ML-r²SCAN, quasi-harmonic to first order predicts that Mg4Zr3Np2In6Pt2 (P4/mbm) has a r2SCAN-calculated average linear thermal expansivity at T = 300 K of 13 ppm/K. ML-r²SCAN+rVV10 gives Al₈As₇P (F4̄3m, #216) an average linear thermal expansion coefficient at 300 K of 4 ppm/K. ML-r²SCAN, quasi-harmonic to first order predicts that Pd₂AgSb₂ (C2/m, #12) has a r2SCAN-calculated average linear thermal expansivity at T = 300 K of 16 ppm/K. ML-DFT-r2SCAN gives Cs₂ZnSi (Aea2, #41) an average linear thermal expansion coefficient at 300 K of 26 ppm/K. ML-DFT-r2SCAN predicts that HfGaSb (P6̄2m, #189) has an average linear thermal expansion coefficient at 300 K of 13 ppm/K. ML-DFT-r2SCAN predicts that Li₈TaSb₇O₂₄ (R3, #146) has an average linear thermal expansion coefficient at 300 K of 9 ppm/K. ML-r²SCAN, quasi-harmonic to first order predicts that MnGe₂Br₆ (Pa3̄, #205) has a r2SCAN-calculated average linear thermal expansivity at T = 300 K of 28 ppm/K. ML-r²SCAN+U predicts that LuY(BO₃)₂ (P1, #1) has an average linear thermal expansion coefficient at 300 K of 5 ppm/K. ML-r²SCAN+rVV10, quasi-harmonic to first order gives GaSiP (Imm2, #44) a r2SCAN-calculated average linear thermal expansivity at T = 300 K of 4 ppm/K. ML-DFT-r2SCAN predicts that Mn₃Fe₉Si₄ (Amm2, #38) has an average linear thermal expansion coefficient at 300 K of 12 ppm/K. ML-r²SCAN, quasi-harmonic to first order gives La₂ScPd₄Si₃ (P4̄m2, #115) a r2SCAN-calculated average linear thermal expansivity at T = 300 K of 11 ppm/K. ML-r²SCAN, quasi-harmonic to first order gives Ti₂AuTh (Imma, #74) a r2SCAN-calculated average linear thermal expansivity at T = 300 K of 10 ppm/K. ML-r²SCAN, quasi-harmonic to first order gives NiBi (P4mm, #99) a r2SCAN-calculated average linear thermal expansivity at T = 300 K of 16 ppm/K. ML-DFT-r2SCAN gives Zn₄GaAl₇ (P3m1, #156) an average linear thermal expansion coefficient at 300 K of 20 ppm/K. ML-r²SCAN, quasi-harmonic to first order predicts that Ba₆Sr₈Ga₃Rh (Cmc2₁, #36) has a r2SCAN-calculated average linear thermal expansivity at T = 300 K of 18 ppm/K. ML-r²SCAN+rVV10, quasi-harmonic to first order predicts that Ra10CoNi2Bi4O9 (Pc) has a r2SCAN-calculated average linear thermal expansivity at T = 300 K of 14 ppm/K. ML-r²SCAN, quasi-harmonic to first order gives SrLaSi₄Ge₄Ir₁₂ (P6̄m2, #187) a r2SCAN-calculated average linear thermal expansivity at T = 300 K of 7 ppm/K. ML-r²SCAN+rVV10, quasi-harmonic to first order predicts that InAlSn₃N₄ (P3m1, #156) has a r2SCAN-calculated average linear thermal expansivity at T = 300 K of 6 ppm/K. ML-r²SCAN, quasi-harmonic to first order gives Sc₂₈Ta₄TcAg₇Au₂₁ (R3̄m, #166) a r2SCAN-calculated average linear thermal expansivity at T = 300 K of 11 ppm/K. ML-DFT-r2SCAN predicts that TlGaO₂ (P2₁2₁2₁, #19) has an average linear thermal expansion coefficient at 300 K of 11 ppm/K. ML-r²SCAN, quasi-harmonic to first order predicts that Sn₄Zn (Pnma, #62) has a r2SCAN-calculated average linear thermal expansivity at T = 300 K of 14 ppm/K. ML-r²SCAN+U predicts that BaMg₄O₅ (I4̄, #82) has an average linear thermal expansion coefficient at 300 K of 8 ppm/K. ML-r²SCAN+rVV10, quasi-harmonic to first order predicts that CdInSbS (R3m) has a r2SCAN-calculated average linear thermal expansivity at T = 300 K of 5 ppm/K. ML-DFT-r2SCAN predicts that Ni₂ZrIn (Fm3̄m, #225) has an average linear thermal expansion coefficient at 300 K of 12 ppm/K. ML-r²SCAN, quasi-harmonic to first order predicts that Ni₇Cu₃ (C2/m, #12) has a r2SCAN-calculated average linear thermal expansivity at T = 300 K of 12 ppm/K. ML-r²SCAN, quasi-harmonic to first order gives MgPd₃Si₂ (P6₃/mmc, #194) a r2SCAN-calculated average linear thermal expansivity at T = 300 K of 15 ppm/K. ML-r²SCAN, quasi-harmonic to first order gives MgSnAsP (F-43m) a r2SCAN-calculated average linear thermal expansivity at T = 300 K of 5 ppm/K. ML-DFT-r2SCAN predicts that ZnSe₂ (C2/c, #15) has an average linear thermal expansion coefficient at 300 K of 13 ppm/K. ML-DFT-r2SCAN predicts that Zr3Be2B4 (C2/m) has an average linear thermal expansion coefficient at 300 K of 6 ppm/K. ML-DFT-r2SCAN predicts that YPd₂O₄ (I4₁/a, #88) has an average linear thermal expansion coefficient at 300 K of 8 ppm/K. ML-r²SCAN, quasi-harmonic to first order gives Y4P3 (I-43d) a r2SCAN-calculated average linear thermal expansivity at T = 300 K of 12 ppm/K. ML-r²SCAN, quasi-harmonic to first order predicts that ScMg₄Ag (P4/mmm, #123) has a r2SCAN-calculated average linear thermal expansivity at T = 300 K of 18 ppm/K.